Estimates, from a fitted model

ML-estimated energy gap [eV]
S0.3Sc2Se3.7Zn = 1.41
Sm(TlS)3 = 1.65
KCl0.06Br0.94 = 7.15
Rb2NaYI6 = 3.70
Ca4FeAsO = 0.90
Rb3ZnSc5S10 = 2.49
Nd0.7Y1.3O3 = 5.11
Fe2S3 (iron(III) sulfide) = 0.82
Y2ZnSe4 = 1.81
CrFeBi1.98B0.02O6 = 2.08
FeCe2S4 = 1.27
Al2Zn0.9Hg0.1S4 = 3.43
Na0.5K0.5Nb2PS10 = 1.79
Ba3NdNb3O12 = 4.04
Mn3S2Br2 = 3.20
Ga0.99Si0.01P = 2.26
La2Zn3PdO8 = 2.01
Sm2NiMnS6 = 0.75
Sr2V4(SO6)3 = 2.14
Na6Al3Si5Te9 = 1.98
RbAg5Te3 = 0.61
Fe1.8Cr0.2Se3 = 0.40
SiAg2H6C4Ga2F6 (P21/c) = 4.04
La4BiGaS9 = 2.04
Ga0.1In1.9S3 = 2.24
CsSn0.27Ge0.73Br3 = 2.27
Rb2BaNb2S11 = 2.08
In2FeO2.21Te1.79 = 1.10
SiBi = 0.74
Li5AlS4 (P21/m) = 4.55
K1.25As1.45Bi5.8Pb3.5S15 = 1.15
Cd3As1.37P0.63 = 0.19